Estimates for ideal, clean interfaces

Tl(10-10) [P6_3/mmc] with a Pd2Si(10-10) [P-62m] overlayer by surrogate r²SCAN+rVV10 → work of separation 1.72 J/m2
HoHg(110) [Pm-3m] with a LuMg(100) [Pm-3m] overlayer by surrogate r²SCAN+rVV10 → work of separation 2.28 J/m2
RbCaF3(110) [Pm-3m] with a BP(110) [F-43m] overlayer by surrogate r²SCAN+rVV10 → work of separation 1.04 J/m2
SrO(100) [Fm-3m] with a PaN(111) [Fm-3m] overlayer by surrogate r²SCAN+rVV10 (remark: this method failed a lab check: work of separation) → work of separation 1.06 J/m2